Machine-learning estimates, not calculations

surrogate hybrid DFT (HSE06) predicts that the Hᵢ–Liᵢ complex in m-HfO₂ has a binding energy ((Hᵢ–Liᵢ)[2−] from Hᵢ[−] + Liᵢ[−], energy cost of separating the pair) of 0.06 eV.
surrogate hybrid DFT (HSE06) predicts that the C_O–Ca_Si complex in alpha-quartz SiO₂ has a binding energy (Fermi energy at the valence band edge, energy cost of separating the pair) of 6.21 eV.
estimated hybrid DFT (HSE06) predicts that the C_Mo–Hᵢ complex in molybdenite (MoS₂) [P6₃/mmc] has a binding energy (Fermi energy at the valence band edge, energy cost of separating the pair) of 1.26 eV.
estimated hybrid DFT (HSE06) predicts that the Li_Al–Y_Al complex in alpha-Al₂O₃ has a binding energy ((Li_Al–Y_Al)[−] from Li_Al[−] + Y_Al[0], energy cost of separating the pair) of 0.53 eV.
estimated hybrid DFT (HSE06) gives the Se_O–Zr_Ga complex in InGaZnO₄ [P2/m] (ordered mixed crystal) a binding energy ((Se_O–Zr_Ga)[3+] from Se_O[2+] + Zr_Ga[+], energy cost of separating the pair) of -0.63 eV.
estimated hybrid DFT (HSE06) gives the Ti_Sn–Mnᵢ complex in cassiterite (SnO₂) a binding energy (neutral pair from neutral constituents, energy cost of separating the pair) of 0.36 eV.
estimated hybrid DFT (HSE06) gives the B_Ga–F_P complex in zincblende GaP [F-43m] a binding energy (neutral pair from neutral constituents, energy cost of separating the pair) of 0.64 eV.
ML-predicted hybrid DFT (HSE06) gives the F interstitial next to the vanadium interstitial in Si-I a binding energy ((Fᵢ–vanadiumᵢ)[2+] from Fᵢ[+] + vanadiumᵢ[+], energy cost of separating the pair) of 0.42 eV.
ML-hybrid DFT (HSE06) gives Be on Hf's site next to Ge on Hf's site in HfZrO4 [Pc] (an ordered alloy) a binding energy ((Be_Hf–Ge_Hf)[4−] from Be_Hf[2−] + Ge_Hf[2−], energy cost of separating the pair) of 0.01 eV.
ML-estimated hybrid DFT (HSE06) predicts that the Mg_Ti–Crᵢ complex in anatase (TiO₂) has a binding energy ((Mg_Ti–Crᵢ)[+] from Mg_Ti[2−] + Crᵢ[3+], energy cost of separating the pair) of 1.1 eV.
estimated hybrid DFT (HSE06) predicts that the Se_As–Liᵢ complex in zincblende GaAs [F-43m] has a binding energy ((Se_As–Liᵢ)[2+] from Se_As[+] + Liᵢ[+], energy cost of separating the pair) of -0.42 eV.
surrogate hybrid DFT (HSE06) gives the O_Si–S_C complex in 4H-SiC [P6₃mc] a binding energy ((O_Si–S_C)[2+] from O_Si[0] + S_C[2+], energy cost of separating the pair) of 2.05 eV.